Note: every value here is a machine-learned estimate of the named method's result; none was calculated or measured. Some random noise has been added.

Within the ML-estimated r²SCAN approximation, the segregation energy per dopant atom for amorphous Al0.5Ca0.5O0.91N0.23 on Si3Ge (001) with one In atom in place of a host Si atom at the interface (remark: an idealized interface; a learned potential made the glass) takes the value 0.06 eV.
For reference, the ML-estimated r²SCAN interfacial segregation energy (energy at the preferred interface site, taking the semiconductor interior as zero) for the N_i defect placed at the Co-on-SiGe (110) interface (remark: an idealized interface) is about -0.84 eV.
Entry for a single Ge atom replacing Si at the interface that Si (100) forms with amorphous SnO2 (remark: an idealized interface; a learned potential made the glass): ML-estimated r²SCAN dopant segregation energy (positive if the dopant prefers the semiconductor interior to every interface site) = -0.18 eV.
System: an interface between HfN (rock salt) and Si (110) containing a single Au interstitial (remark: an idealized interface); functional: ML-estimated r²SCAN; interface segregation energy (referenced to the dopant inside the semiconductor, negative if the best interface site attracts it): -2.0 eV.
Q: What is the ML-estimated r²SCAN bulk-to-interface transfer energy (dopant energy at the best interface site minus that in the semiconductor) for Al on the Si sublattice at the interface that SiGe (110) forms with GdSi (remark: an idealized interface)? A: -0.7 eV.
What does ML-estimated r²SCAN give for the segregation energy (negative when the best interface site is more stable than a site inside the semiconductor) of the Sn-on-Ge substitution sitting between the FeGe (FeSi type) film and the Ge (100) surface (remark: an idealized interface)? about 0.17 eV.
Property: minimum segregation energy (interface minus semiconductor interior, at the most favourable site); system: interstitial Cl at the buried interface of W (bcc)-covered Ge (110) (remark: an idealized interface); ML-estimated r²SCAN value: -3.27 eV.
With ML-estimated r²SCAN, the interfacial segregation energy for substitutional Ga on the Si site at the Si (100) face beneath a layer of LaB6 (relaxed from COD 2104747) (remark: an idealized interface) is -1.36 eV.
With ML-estimated r²SCAN, the bulk-to-interface segregation energy for the F_i defect at the interface between amorphous Zn0.7Zr0.3O1.3 and Si (100) (remark: an idealized interface; a learned potential made the glass) is -1.8 eV.
Question: For an interface between LaSe (relaxed from COD 1539378) and Si (111) containing an interstitial F atom (remark: an idealized interface), what is the bulk-to-interface segregation energy in ML-estimated r²SCAN? Answer: -3.8 eV.
According to ML-estimated r²SCAN, the best-site segregation energy for an interstitial Co atom at the ZrGe/Ge (111) interface (remark: an idealized interface) equals -2.0 eV.
